# Estimates from a network trained on simulations for materials that may not exist

[ML-r²SCAN+rVV10] K2CuAs in Cmcm: max. phonon frequency = 285 cm⁻¹
[ML-r²SCAN+rVV10] tetragonal AgHoSe₂ in P4̄m2, No. 115 (remark: 4f levels left out): predicted direct band gap deformation potential ∂Eg,dir/∂ln V = -1.18 eV